Within ML-PBEsol, Fe4GeIn3 [Im-3m] is found to have a predicted Eg of 0.00 eV.

Within ML-r2SCAN, LaMo4Na5O16 [I41/a] is found to have a predicted Eg of 4.46 eV.

FeLa4Mg2O12Pb [C2/m] was studied in ML-r2SCAN+U, where its predicted Eg equals 1.17 eV.

Within ML-r2SCAN, Ba3Ga2Rh [Pnma] is found to have a predicted Eg of 0.00 eV.